Estimates from a network trained on simulations for real and hypothetical materials (not simulated directly):

We ran ML-r²SCAN on Au4 Hf1 K2 Y1 (space group P4/mmm, no. 123) and found that its resistivity ρ at 300 K is 38.2 μΩ cm.

We ran ML-r²SCAN on H4 Si6 Tm1 Y10 (space group P1̄, no. 2) and found that its resistivity ρ at 300 K is 127 μΩ cm.

We ran ML-r²SCAN on In1 N1 Rh1 Sr2 (space group P4/mmm, no. 123) and found that its resistivity ρ at 300 K is 19.9 μΩ cm.

We ran ML-r²SCAN on C2 Nb1 Y2 (space group C2/m, no. 12) and found that its resistivity ρ at 300 K is 52 μΩ cm.

We ran ML-r²SCAN on Au24 Ca2 Cu6 Ni5 (space group I4₁/amd, no. 141) and found that its resistivity ρ at 300 K is 12.9 μΩ cm.

We ran ML-PBEsol+SOC on Si3 V12 W1 (space group Pmmm, no. 47) and found that its resistivity ρ at 300 K is 109 μΩ cm.

We ran ML-r²SCAN on La1 Pt3 (space group Pm3̄m, no. 221) and found that its resistivity ρ at 300 K is 13.9 μΩ cm.

We ran ML-r²SCAN on titanium monoboride (space group Pnma, no. 62) and found that its resistivity ρ at 300 K is 15.6 μΩ cm.

We ran ML-r²SCAN on RbHf3ZrN5 (space group R3m) and found that its resistivity ρ at 300 K is 34.9 μΩ cm.

When Ca2 In14 Rh2 Tc3 (space group R3̄, no. 148) is calculated with ML-GGA-PBEsol, the resistivity ρ at 300 K is 89 μΩ cm.

We ran ML-r²SCAN on Mg1 P1 Ti1 Zn2 Zr2 (space group P4/mmm, no. 123) and found that its resistivity ρ at 300 K is 51 μΩ cm.

When Ga2 Nb1 Zr2 (space group C2/m, no. 12) is calculated with ML-r²SCAN, the resistivity ρ at 300 K is 71 μΩ cm.

When C3 Cr4 Nb2 (space group P4/mmm, no. 123) is calculated with ML-GGA-PBEsol, the resistivity ρ at 300 K is 59 μΩ cm.

When YGe2 (space group I41/amd) is calculated with ML-r²SCAN, the resistivity ρ at 300 K is 45.7 μΩ cm.

When Dy2 Mg1 Ni2 (space group P4/mbm, no. 127) is calculated with ML-r²SCAN, the resistivity ρ at 300 K is 33.3 μΩ cm.

When fluorite-type AuGa₂ is calculated with ML-r²SCAN, the resistivity ρ at 300 K is 11.0 μΩ cm.